A fitted model's guesses:

[ML-HSE] AuAlSe2 (gold aluminum selenide) in P42/m, (101) face, from the bulk band edges: valence band maximum below the vacuum level = 6.4 eV
[ML-HSE] AgNbO3 (silver niobium oxide) in Amm2, (100) face, from the bulk band edges: valence band maximum below the vacuum level = 6.7 eV
[ML-r2SCAN+rVV10] Cs3Cu2Cl7 (cesium copper chloride) in Ccce, (001) face, from the bulk band edges: valence band maximum below the vacuum level = 6.3 eV
[ML-r²SCAN] Sr2SnO4 (strontium tin oxide) in P4122, (110) face, from the bulk band edges: valence band maximum below the vacuum level = 4.9 eV